Machine-learning estimates, not calculations

* Rh (001) on ZnO (11−20) (wurtzite structure): ML-r²SCAN+rVV10 (remark: this method failed a lab check: a work of adhesion's change between two substrates) work of separation 1.84 J/m²
* scheelite-type SrZnF4 (101) with a cubic CaO (100) overlayer: ML-r²SCAN+rVV10 work of separation 1.01 J/m²
* tetragonal CuInS2 (101) with a pyrite-type PtAs2 (110) overlayer: ML-r²SCAN+rVV10 work of separation 1 J/m²
* rhombohedral Sb2Te3 (0001) with a hexagonal Ti5Si3 (0001) overlayer: ML-r²SCAN+rVV10 (remark: this method failed a lab check: work of separation) work of separation 2.15 J/m²
* hexagonal AlN (10-10) with an orthorhombic BaCu2Se2 (001) overlayer: ML-r²SCAN+rVV10 work of separation 1.52 J/m²
* rhombohedral Sb2TeSe2 (0001) with a tetragonal TiAl (101) overlayer: ML-r²SCAN+rVV10 (remark: this method failed a lab check: work of separation) work of separation 1 J/m²
* cubic YbHg (111) with a hexagonal Sc5Si3 (0001) overlayer: ML-r²SCAN+rVV10 work of separation 2.1 J/m²
* P63/mmc LiO(11-20) on I-42d CuPN2(101): ML-r²SCAN+rVV10 work of separation 1.41 J/m²
* In (101) on Al2SiO5 (001) (andalusite structure): ML-r²SCAN+rVV10 (remark: this method failed a lab check: a work of adhesion's change between two substrates) work of separation 0.78 J/m²
* hexagonal Nb2GaC (0001) with a MAX-phase Ti2GaN (10-11) overlayer: ML-r²SCAN+rVV10 work of separation 4.19 J/m²
* Fm-3m PaN(100) on C2/c LiTa3O8(010): ML-r²SCAN+rVV10 (remark: this method failed a lab check: work of separation) work of separation 2.71 J/m²
* rhombohedral RbHoO2 (0001) with a fluorite-type NiSi2 (111) overlayer: ML-r²SCAN+rVV10 (remark: this method failed a lab check: work of separation) work of separation 0.46 J/m²
* Al3Sc (111) on TiN (001) (rock salt structure): ML-r²SCAN+rVV10 (remark: this method has passed no lab check, and failed one on pairs that react) work of separation 1.65 J/m²
* cubic ZnGa2O4 (100) with a tetragonal AgIn5Se8 (001) overlayer: ML-r²SCAN+rVV10 work of separation 0.61 J/m²
* orthorhombic Ba3P4 (100) with a cubic SrS (100) overlayer: ML-r²SCAN+rVV10 work of separation 0.4 J/m²
* rhombohedral RbSmO2 (10-14) with a cubic Na2S (111) overlayer: ML-r²SCAN+rVV10 work of separation 0.5 J/m²